Rough figures, taken from calculations and perturbed at random

approximate hybrid DFT (HSE06) run on 2H-AlN, Hf_Al-Ge_Al pair finished: (0/−1) level relative to the valence band maximum = 4.94 eV
approximate hybrid DFT (HSE06) run on hexagonal GaN, v_N-Li_Ga pair finished: (+1/−1) level's depth below the conduction band minimum = 2.54 eV
approximate hybrid DFT (HSE06) run on diamond cubic Si (space group Fd3̄m), S_Si-P_Si pair finished: complex binding energy (P_Si[+1] + S_Si[0] ⇌ (P_Si–S_Si)[+1], isolated defects minus complex) = 1.37 eV
approximate hybrid DFT (HSE06) run on α-quartz SiO2 (space group P3221), B on Si's site next to interstitial F (remark: B_Si–F_i(-2) is lower with its parts further apart; B_Si–F_i can rearrange into a lower defect) finished: (−1/−2) level relative to the valence band maximum = 4.1 eV
approximate hybrid DFT (HSE06) run on beta-Ga2O3 (space group C2/m), Be on Ga's site next to Li on Ga's site finished: complex binding energy (Be_Ga[−1] + Li_Ga[−1] ⇌ (Be_Ga–Li_Ga)[−2], isolated defects minus complex) = 0.04 eV
approximate hybrid DFT (HSE06) run on hexagonal BN, N_B-Be_B pair finished: complex binding energy (neutral defects, isolated defects minus complex) = 2.96 eV
approximate hybrid DFT (HSE06) run on monoclinic HfO2 (space group P21/c), Si on Hf's site next to Zr on Hf's site (remark: some electrons of Si_Hf–Zr_Hf(-2) may be the host's own; some electrons of Si_Hf(-2) may be the host's own) finished: complex binding energy (Si_Hf[−2] + Zr_Hf[0] ⇌ (Si_Hf–Zr_Hf)[−2], isolated defects minus complex) = 0.03 eV
approximate hybrid DFT (HSE06) run on zinc-blende InP (space group F-43m), Cd on In's site next to Zn on In's site finished: complex binding energy (Cd_In[−1] + Zn_In[−1] ⇌ (Cd_In–Zn_In)[−2], isolated defects minus complex) = -0.42 eV
approximate hybrid DFT (HSE06) run on 4H-SiC, v_C-Cl_C pair (remark: Cl_C–v_C(+5) may not be converged) finished: complex binding energy (Cl_C[+3] + v_C[+2] ⇌ (Cl_C–v_C)[+5], isolated defects minus complex) = -2.1 eV
approximate hybrid DFT (HSE06) run on zinc-blende GaAs, B_Ga-B_Ga pair finished: complex binding energy (neutral defects, isolated defects minus complex) = -0.01 eV
approximate hybrid DFT (HSE06) run on corundum (Al₂O₃), Hᵢ-Cl_O pair finished: complex binding energy (Cl_O[+1] + Hᵢ[−1] ⇌ (Cl_O–Hᵢ)[0], isolated defects minus complex) = 0.57 eV
approximate hybrid DFT (HSE06) run on rhombohedral LaAlO₃, v_La-Si_Al pair (remark: the host may rearrange around Si_Al–v_La(0)) finished: complex binding energy (Si_Al[+1] + v_La[−1] ⇌ (Si_Al–v_La)[0], isolated defects minus complex) = 0.25 eV
approximate hybrid DFT (HSE06) run on C-type Y₂O₃, v_O-Al_Y pair finished: complex binding energy (neutral defects, isolated defects minus complex) = 0.88 eV
approximate hybrid DFT (HSE06) run on wurtzite BeO (space group P6₃mc), v_O-B_Be pair (remark: B_Be–v_O(-5) can rearrange into a lower defect; B_Be–v_O(-5) is lower with its parts further apart; some electrons of B_Be–v_O(-5) may be the host's own; B_Be–v_O(-5) may not be converged; B_Be–v_O can rearrange into a lower defect) finished: complex binding energy (B_Be[−3] + v_O[−2] ⇌ (B_Be–v_O)[−5], isolated defects minus complex) = 0.9 eV
approximate hybrid DFT (HSE06) run on 2H-WSe₂ (space group P6₃/mmc), Cl_Se defect finished: (+1/0) level relative to the valence band maximum = 1.45 eV
approximate hybrid DFT (HSE06) run on monoclinic ZrO2 (space group P21/c), Ge on Zr's site next to Y on Zr's site finished: complex binding energy (Ge_Zr[−2] + Y_Zr[−1] ⇌ (Ge_Zr–Y_Zr)[−3], isolated defects minus complex) = 0.02 eV
approximate hybrid DFT (HSE06) run on β-Si₃N₄, C_Si-B_Si pair finished: (0/−1) level relative to the valence band maximum = 2.02 eV
approximate hybrid DFT (HSE06) run on sinoite (Si₂N₂O), C_N-Al_Si pair finished: complex binding energy (n-type limit, E_F = E_c, isolated defects minus complex) = -1.48 eV
approximate hybrid DFT (HSE06) run on Cu2 O1 (space group Pn3̄m), Hᵢ-Cl_O pair finished: (+1/0) level relative to the valence band maximum = 0.48 eV
approximate hybrid DFT (HSE06) run on HfZrO4 (space group Pc), Sr on Hf's site next to a vacancy of O, an ordered alloy finished: (−1/−2) level relative to the valence band maximum = 4.36 eV